Machine-learning estimates, not calculations

monoclinic HfO2 (P21/c), interstitial Co next to interstitial H | estimated HSE06 (remark: shallow levels aren't counted) | transition level ε(0/-1) measured from the VBM 4.49 eV
4H-SiC, pair made of substitutional Sc on the Si site and the K interstitial | ML-predicted HSE06 | association energy for (Sc_Si-K_i)⁺¹ from Sc_Si⁰ + K_i⁺¹ (energy cost of separating the pair) 0.49 eV